Surrogate-model predictions

crystal  method  remark  ideal work of separation [J/m2]
hafnium monosilicide (110) (Pnma)/scandium niobate (110) (P2/c) interface  ML-estimated r2SCAN+rVV10  this method failed a lab check: work of separation  1.55
Nb₃Se₄(101̄0) (P6₃/m)/manganese aluminum (001) (P4/mmm) interface  ML-estimated r2SCAN+rVV10  -  1.79
YMg(100) (Pm3̄m)/LaPd₃(110) (Pm3̄m) interface  ML-estimated r2SCAN+rVV10  -  3.54
AlGaAs₂(100) (P4̄m2) [zincblende (110)]/rubidium hexachloroplatinate (110) (Fm3̄m) interface  ML-estimated r2SCAN+rVV10  -  0.44
aluminum(100) (Fm3̄m)/hafnium ditelluride (0001) (P3̄m1) interface  ML-estimated r2SCAN+rVV10  -  0.41
iridium(111) (Fm3̄m)/dititanium nitride (111) (P4₂/mnm) interface  ML-estimated r2SCAN+rVV10  -  5.61
trititanium aluminide (0001) (P6₃/mmc)/triiron aluminide (100) (Fm3̄m) interface  ML-estimated r2SCAN+rVV10  -  3.9
Pt₂Ge₃(201) (Pnma)/trinickel silicide (100) (Pm3̄m) interface  ML-estimated r2SCAN+rVV10  -  3.95
platinum digermanide (010) (Pnnm)/copper indium sulfide (110) (I4̄2d) interface  ML-estimated r2SCAN+rVV10  this method failed a lab check: work of separation  1.27
P63/mmc Zr(0001) on Pm-3m PdCu3(111)  ML-estimated r2SCAN+rVV10  -  3.97
ruthenium aluminide (110) (Pm3̄m)/Ti₃InN(111) (Pm3̄m) interface  ML-estimated r2SCAN+rVV10  -  4.45
Fd-3m HfW2(111) on Fm-3m Co2FeAl(111)  ML-estimated r2SCAN+rVV10  -  4.85
holmium nitride (100) (Fm3̄m)/barium trisulfide (001) (P4̄2₁m) interface  ML-estimated r2SCAN+rVV10  -  0.79
Pm-3m Po(100) on Ibam SiSe2(010)  ML-estimated r2SCAN+rVV10  this method failed a lab check: work of separation  0.31
Cr(110) on ZnTiO3(10−14) (ilmenite structure)  ML-estimated r2SCAN+rVV10  this method failed a lab check: a work of adhesion's change between two substrates  2.25
Fm-3m Cu(100) on Pm-3m CsCl(100)  ML-estimated r2SCAN+rVV10  this method failed a lab check: work of separation  0.54